Neural-network predictions for materials that may not exist (not simulated directly).

* (30$\bar{1}$) monoclinic Cs$_3$AsTe$_3$ surface (No. 11), from the bulk band edges: ML-HSE valence band maximum below the vacuum level 4.00 eV
* (110) cubic WVTi$_2$ surface (No. 225): ML-r2SCAN+rVV10 E$_{surf}$ 2.52 J m⁻²
* Ga(010) on Sr-ended SrHfO3(101) (orthorhombic perovskite structure): ML-r2SCAN+rVV10 (remark: this method failed a lab check) work of separation (WoS) 1.13 J m⁻²
* triclinic Ti$_2$MgO$_4$ (No. 1): ML-r2SCAN+U and HSE06 static ε$_r$ 12.7
* cubic Sn$_3$RuY (No. 223), neutral Ru-site vacancy, Ru-rich growth conditions: ML-r²SCAN formation energy 1.34 eV
* hexagonal LuVFeSi$_4$B$_4$Ru (No. 191): ML-r²SCAN formation enthalpy -0.44 eV atom⁻¹
* orthorhombic Sn$_3$Fe$_6$Ho$_2$Hf (No. 71): ML-r²SCAN formation enthalpy -0.17 eV atom⁻¹
* a-SiO$_2$/a-HfO$_2$ (oxide layer: 50% Lu + 50% Pa): ML-r²SCAN (remark: a learned potential made the glass; this method failed a lab check; the HfO2 is largely crystalline) Vth change -0.093 V